| Compound | Space group | Theory | Lowest unscreened intraband plasma energy over electric-field directions [eV] |
|---|---|---|---|
| Ga3VRu2 | P4/mmm | ML-r2SCAN | 2.3 |
| SrMn4CuSn2Se10 | Cmcm | ML-r²SCAN+rVV10 | 1.0 |